Estimates, from a fitted model

For each compound: ML-estimated heat conductivity [W/(m K)]; ML-estimated formation enthalpy per atom [eV/atom]; ML-estimated thermal expansion coefficient [10⁻⁶/K]; ML-estimated volume per atom [Å³]; ML-estimated incompressibility [GPa]
Ca₁.₀₀₄Mg₀.₃₉₂₈Cd₀.₅₈₉₂Fe₀.₀₁₁Mn₀.₀₀₃C₂O₆ is 3.39 -2.15 13.1 11.24 97
Mg₀.₃₄Zn₀.₆₆MoO₄ is 2.17 -2.10 8.2 14.21 74
KAuSCl2 is 0.65 -0.94 34.2 26.9 15.9
ZnO0.96S0.04 is 19.2 -1.80 4.7 12.30 137
YCoSO is 3.88 -2.17 12.2 15.60 94
HoCoSb is 2.07 -0.75 12.0 20.0 103
ordered Ba₀.₂Ca₀.₈Se is 3.82 -2.29 14.4 28.1 48.6
F₅KSr₂ is 2.75 -3.89 23.2 17.57 50
As₀.₈₇GaSb₀.₁₃ is 12.3 -0.37 6.2 23.4 71
NaCdSb is 1.12 -0.38 29.5 27.0 30.8
Ho₁.₉₉Ni₀.₀₁O₃ is 8.5 -3.91 8.5 14.80 152
GeRuTi is 5.1 -0.70 9.4 14.87 194
Fe₀.₅₉Co₀.₄₁Sb₂S₄ is 1.25 -0.37 13.8 21.4 39.3
ZnGa2GeSe6 is 1.61 -0.68 9.5 24.5 42.4
AgGdOS is 1.68 -2.13 13.4 17.43 85
Br₆Cd₂Cs₂I₃Li₃ is 0.454 -1.52 31.0 35.0 12.1
Hf1.12Ir0.98Sb0.855Te0.045 is 4.95 -0.98 6.7 20.0 176
GdTiZn₁₁ is 17.9 -0.26 17.3 16.02 90
CdLu₂Te₄ is 1.32 -1.20 9.1 32.9 45.4
Cu₁₂S₁₃Sc₄ is 1.57 -0.97 13.3 16.72 82
GdKO₈Te₂ is 2.78 -1.92 12.0 14.45 76
PdSiTe₃ is 1.76 -0.27 12.3 27.8 33.1
InSb₃Sc₂ is 15.2 -0.74 13.6 25.1 63
Mo₃RbS₃ is 2.40 -0.90 22.4 22.2 37.8
Al0.24In0.76Sb is 5.2 -0.18 5.7 32.6 48.8
Cd₂Li₆Si₄Zn₃ is 6.7 -0.24 20.0 16.45 49.9
Ag₅KTe₃ is 0.210 -0.33 27.7 26.1 36.1
Ag₆.₇₂Cu₀.₂₈PS₆ is 0.278 -0.22 17.7 20.1 47.5
Mg₀.₄₇Tm₀.₀₀₁Mo₁.₅₂₉O₄ is 4.32 -2.19 7.5 11.41 153
KTe2Ga is 1.27 -0.82 27.5 32.2 19.9
MnNiO₂ is 9.9 -1.66 10.9 9.95 165
CrGaO3 is 6.8 -2.31 7.7 9.72 220